Approximate values from a learned model (not first-principles results):

Formula & Space group & Method & H adsorption energy (r2SCAN) [eV] \\
\hline
(001)-oriented La$_{2}$P$_{3}$Ru$_{2}$Se surface & Pmmm, #47 & ML-r2SCAN & -0.07 \\